According to ML-DD-RSH-CAM, a S$_{\mathrm{Zn}}$ center in Zn$_2$PbS$_4$ in #217 (remark: further charges may be stable) has an acceptor ionization energy (0/1−) of 1.7 eV. According to ML-HSE06, N on Te's site in Cd4Te3Se in P-43m (remark: further charges may be stable) has an acceptor ionization energy (0/1−) of 0.1 eV. At the ML-HSE06 level, V on Ti's site in Ba2TiO4 in C2/c (remark: further charges may be stable) shows an acceptor ionization energy (0/1−) of 4.4 eV. At the ML-HSE06 level, an In$_{\mathrm{Sn}}$ center in SnSc$_4$O$_7$ in #31 (remark: further charges may be stable) shows an acceptor ionization energy (0/1−) of 1.6 eV. According to ML-DD-RSH-CAM, a W$_{\mathrm{Nb}}$ center in lutetium niobate in #15 (remark: further charges may be stable) has an acceptor ionization energy (0/1−) of 5.1 eV. At the ML-HSE06 level, an Al$_{\mathrm{Si}}$ center in TiFeRuSi in #216 (remark: further charges may be stable) shows an acceptor ionization energy (0/1−) of 0.0 eV. At the ML-r²SCAN+rVV10 with HSE06 band edges level, a Ba$_{\mathrm{Te}}$ center in Ba$_5$SrTe$_6$ in #12 (remark: further charges may be stable) shows an acceptor ionization energy (0/1−) of 2.4 eV. At the ML-r²SCAN+rVV10 with HSE06 band edges level, a Ce$_{\mathrm{Np}}$ center in Na$_2$Ce$_2$NpS$_6$ in #147 (remark: further charges may be stable) shows an acceptor ionization energy (0/1−) of 1.7 eV. At the ML-DD-RSH-CAM level, a Rb$_{\mathrm{i}}$ center in Rb$_4$Hf$_5$O$_{12}$ in #164 (remark: further charges may be stable) shows an acceptor ionization energy (0/1−) of 6.2 eV. According to ML-HSE06, an As$_{\mathrm{O}}$ center in Na$_2$HgO$_2$ in #139 (remark: further charges may be stable) has an acceptor ionization energy (0/1−) of 2.4 eV. At the ML-HSE06 level, a Ca$_{\mathrm{Ba}}$ center in barium fluoride in #225 (remark: further charges may be stable) shows an acceptor ionization energy (0/1−) of 8.3 eV. According to ML-r²SCAN with HSE06 band edges, Er on Hf's site in Rb2Cu2HfSe4 in P42/mcm (remark: further charges may be stable; 4f levels left out) has an acceptor ionization energy (0/1−) of 0.6 eV.